## monoclinic sodium beryllate [C2/m, no. 12], (10-1) slab
ML-r²SCAN results
ionization potential (IP): 4.02 eV

## CdCN2 [R-3m], (10-11) surface
ML-r²SCAN results
ionization potential (IP): 5.12 eV

## Fr2HgF5 [P4/mmm], (001) surface
ML-r²SCAN+rVV10 results
ionization potential (IP): 5.76 eV

## monoclinic ZnBeSnSiN4 [Pc, no. 7], (010) slab
ML-r²SCAN results
ionization potential (IP): 5.46 eV

## hexagonal rubidium magnesium trichloride [P6_3/mmc, no. 194], (10-10) slab
ML-r²SCAN+rVV10 results
ionization potential (IP): 6.63 eV

## cubic InSc26P27 [F-43m, no. 216], (110) slab
ML-r²SCAN results
ionization potential (IP): 4.91 eV

## C6H6AgClN4O4 [P-1], (011) surface
ML-r²SCAN results
ionization potential (IP): 5.95 eV

## orthorhombic BiSbS3 [Pmn2_1, no. 31], (010) slab
ML-r²SCAN results
ionization potential (IP): 6.07 eV

## monoclinic Mg2Ge2As3P [C2, no. 5], (30-1) slab
ML-r²SCAN results
ionization potential (IP): 5.36 eV

## orthorhombic scandium orthotantalate [Cmcm, no. 63], (010) slab
ML-r²SCAN results
ionization potential (IP): 7.96 eV

## monoclinic KSbCl4 [P2/c, no. 13], (010) slab
ML-r²SCAN+D4 results
ionization potential (IP): 6.74 eV

## CsRh2Te3 [R-3m], (11-20) surface
ML-r²SCAN results
ionization potential (IP): 4.05 eV

## TiP3O6 [P6322], (0001) surface
ML-r²SCAN results
ionization potential (IP): 4.79 eV

## trigonal dithallium sulfide [P-3m1, no. 164], (0001) slab
ML-r²SCAN results
ionization potential (IP): 3.89 eV

## monoclinic scandium orthoaluminate [C2/m, no. 12], (100) slab
ML-r²SCAN+rVV10 results
ionization potential (IP): 6.72 eV

## YMnW2O8 [Pc], (10-1) surface
ML-r²SCAN results
ionization potential (IP): 4.71 eV

## AgBiV2O7 [P-1], (010) surface
ML-r²SCAN results
ionization potential (IP): 6.61 eV

## KCaMoF6 [P-31c], (10-12) surface
ML-r²SCAN results
ionization potential (IP): 4.68 eV

## BiScO3 [I4/m], (101) surface
ML-r²SCAN results
ionization potential (IP): 5.32 eV

## NdInO3 [Pnma], (001) surface
ML-r²SCAN results
remark: 4f levels left out
ionization potential (IP): 5.84 eV

## orthorhombic AgCdGaSe3 [C222_1, no. 20], (310) slab
ML-r²SCAN+rVV10 results
ionization potential (IP): 5.85 eV

## trigonal Al2Mn6O11 [P-3m1, no. 164], (0001) slab
ML-r²SCAN results
ionization potential (IP): 4.21 eV

## rhombohedral sodium bismuth disulfide [R-3m, no. 166], (0001) slab
ML-r²SCAN results
ionization potential (IP): 3.56 eV

## tetragonal KAlSi2S6 [I4/mcm, no. 140], (103) slab
ML-r²SCAN+rVV10 results
ionization potential (IP): 5.78 eV